Estimated by a model fitted to DFT

estimated r2SCAN+rVV10 predicts that NbPd3 (001) (I4/mmm) with a Pd2B (010) (Pnnm) overlayer has a work of separation of 3.58 J/m².
estimated r2SCAN+rVV10 gives RuAl (100) (Pm-3m) with a Ni3P (100) (I-4) overlayer a work of separation of 5.06 J/m².
estimated r2SCAN+rVV10 gives TlInTe2 (211) (I4/mcm) with a Pt2Te3 (0001) (R-3m) overlayer (remark: this method failed a lab check: work of separation) a work of separation of 0.32 J/m².
estimated r2SCAN+rVV10 predicts that NiAl(110) on YTaO4(010) (M′-fergusonite structure) (remark: this method failed a lab check: a work of adhesion's change between two substrates) has a work of separation of 0.68 J/m².
estimated r2SCAN+rVV10 gives P6/mmm LaZn5(0001) on P213 RhSi(110) a work of separation of 2.61 J/m².
estimated r2SCAN+rVV10 gives PtP2 (110) (Pa-3) with a Sr2Nb2O7 (010) (Cmc2_1) overlayer a work of separation of 0.69 J/m².
estimated r2SCAN+rVV10 gives PtAl (100) (P2_13) with a TiSe (10-10) (P6_3/mmc) overlayer a work of separation of 1.28 J/m².
estimated r2SCAN+rVV10 predicts that V3B2 (100) (P4/mbm) with a TiSb2 (110) (I4/mcm) overlayer has a work of separation of 3.23 J/m².
estimated r2SCAN+rVV10 predicts that Pnma Ir2Si(001) on R-3m RbHoS2(0001) (remark: this method failed a lab check: work of separation) has a work of separation of 0.39 J/m².
estimated r2SCAN+rVV10 predicts that I4/mcm Mo2B(101) on Pnma Cr3C2(001) has a work of separation of 5.09 J/m².
estimated r2SCAN+rVV10 predicts that AlInAs2 (112) (P-4m2) [zincblende (110)] with an As2S3 (010) (P2_1/c) overlayer has a work of separation of 0.39 J/m².
estimated r2SCAN+rVV10 predicts that Cmcm CrB(010) on Pm-3m LuMg(100) has a work of separation of 3.37 J/m².
estimated r2SCAN+rVV10 predicts that DyH2 (110) (Fm-3m) with a Fe2B (001) (I4/mcm) overlayer has a work of separation of 2.63 J/m².
estimated r2SCAN+rVV10 gives MoTe2 (0001) (P6_3/mmc) with a TaSi2 (10-10) (P6_422) overlayer (remark: this method failed a lab check: work of separation) a work of separation of 0.9 J/m².
estimated r2SCAN+rVV10 gives Rb2Se (111) (Fm-3m) with a TiSe (10-10) (P6_3/mmc) overlayer (remark: this method failed a lab check: work of separation) a work of separation of 0.17 J/m².
estimated r2SCAN+rVV10 gives P6222 TaGe2(0001) on P63/mmc Sm(0001) a work of separation of 2.96 J/m².
estimated r2SCAN+rVV10 gives Sr2NI (0001) (R-3m) with a MoS2 (0001) (R3m) overlayer a work of separation of 0.16 J/m².
estimated r2SCAN+rVV10 predicts that Ti6Ge5 (010) (Ibam) with a NiGe (101) (Pnma) overlayer has a work of separation of 3.08 J/m².
estimated r2SCAN+rVV10 gives R-3m PtCoO2(0001) on R32 Ni3Se2(01-12) a work of separation of 3 J/m².
estimated r2SCAN+rVV10 gives Co2MnSi (111) (Fm-3m) with a TaB (010) (Cmcm) overlayer a work of separation of 5.45 J/m².
estimated r2SCAN+rVV10 predicts that Cmcm CrB(111) on I41md NbP(101) has a work of separation of 3.63 J/m².
estimated r2SCAN+rVV10 predicts that Pnma Co2Si(101) on P63mc CdSe(10-10) (remark: this method failed a lab check: work of separation) has a work of separation of 1.82 J/m².
estimated r2SCAN+rVV10 gives RuSi (110) (P2_13) with a Rb2Se (110) (Fm-3m) overlayer a work of separation of 0.9 J/m².
estimated r2SCAN+rVV10 predicts that Ca4P2O (001) (I4/mmm) with a ScAlN2 (010) (Pmc2_1) [wurtzite (10-10)] overlayer has a work of separation of 1.22 J/m².
estimated r2SCAN+rVV10 gives Fe3O4 (100) (Fd-3m) with a VN (100) (Fm-3m) overlayer a work of separation of 2.97 J/m².
estimated r2SCAN+rVV10 predicts that P-3m1 Co2AlSi2(0001) on Cmcm AgCuS(100) (remark: this method failed a lab check: work of separation) has a work of separation of 1.62 J/m².
estimated r2SCAN+rVV10 gives Ir2P (111) (Fm-3m) with a MnIr (112) (P4/mmm) overlayer a work of separation of 4 J/m².
estimated r2SCAN+rVV10 gives ScNiSb (110) (F-43m) with a SrGa4 (101) (I4/mmm) overlayer (remark: this method failed a lab check: work of separation) a work of separation of 1.76 J/m².
estimated r2SCAN+rVV10 gives Pd (111) on top of Mg-terminated cubic perovskite-type KMgF3 (001) (remark: this method failed a lab check: a work of adhesion's change between two substrates) a work of separation of 0.62 J/m².
estimated r2SCAN+rVV10 gives Ga (010) on top of TaN (11−20) (ε-TaN type) (remark: this method has passed no lab check, and failed one on pairs that react) a work of separation of 1.44 J/m².
estimated r2SCAN+rVV10 gives CuI (10-10) (P6_3mc) with a MgS (100) (Fm-3m) overlayer a work of separation of 0.37 J/m².
estimated r2SCAN+rVV10 gives I-42d ZnSnAs2(110) on P4/nmm NdOBr(001) a work of separation of 0.26 J/m².